At the ML-DFT (r2SCAN) level, Al₃Co₄Ge₆ (P2/c) shows an electron-phonon resistivity at 300 K of 31.2 uOhm cm. At the ML-DFT (r2SCAN) level, LaYAuSi₃ (P1) shows an electron-phonon resistivity at 300 K of 53 uOhm cm. According to ML-PBEsol+SOC, Y₆V₄TePS₂₀ (F4̄3m) has an electron-phonon resistivity at 300 K of 177 uOhm cm. At the ML-DFT (r2SCAN) level, CaNi₂Al₃ (P6/mmm) shows an electron-phonon resistivity at 300 K of 14.2 uOhm cm. At the ML-DFT (r2SCAN) level, LiAuGe (F-43m) shows an electron-phonon resistivity at 300 K of 18.5 uOhm cm. At the ML-DFT (PBEsol) level, Ba₄Zn₃Si (Pmm2) shows an electron-phonon resistivity at 300 K of 132 uOhm cm. According to ML-PBEsol+SOC, VCr₂ (Fd3̄m) has an electron-phonon resistivity at 300 K of 29.1 uOhm cm. At the ML-DFT (r2SCAN) level, Y₂Ni₂Te (R3̄m) shows an electron-phonon resistivity at 300 K of 60 uOhm cm. At the ML-DFT (r2SCAN) level, YMg₃Sn₉Pd₄ (P4₂/mmc) shows an electron-phonon resistivity at 300 K of 44.9 uOhm cm. At the ML-DFT (r2SCAN) level, CaYAl4Zn4In2Ge5 (Pma2) shows an electron-phonon resistivity at 300 K of 23.6 uOhm cm. According to ML-DFT (r2SCAN), Mg6Ti3C2O7 (P-3m1) has an electron-phonon resistivity at 300 K of 48 uOhm cm. According to ML-DFT (r2SCAN), Sb₂Ir₃RuO₁₅ (P6̄m2) has an electron-phonon resistivity at 300 K of 41.3 uOhm cm. At the ML-DFT (PBEsol) level, Sc₂Ga₅O₁₀ (P6₃/m) shows an electron-phonon resistivity at 300 K of 57 uOhm cm. According to ML-DFT (r2SCAN), AuHgSn (F-43m) has an electron-phonon resistivity at 300 K of 14.1 uOhm cm. At the ML-DFT (r2SCAN) level, K3Li5Bi2 (P-3m1) shows an electron-phonon resistivity at 300 K of 32.7 uOhm cm. According to ML-DFT (r2SCAN), Ho₃Se₄ (Cmmm) has an electron-phonon resistivity at 300 K of 29.3 uOhm cm.